Values estimated by a neural network (not first-principles results)

## Ra2Bi2CoMo2O12 [No. 148]
ML-DFT-HSE06 results
optical permittivity ε_opt: 4.8

## zirconium silicate (100)/antimony (0001) interface
ML-r2SCAN+rVV10 with HSE06 band edges results
φBn: 2.0 eV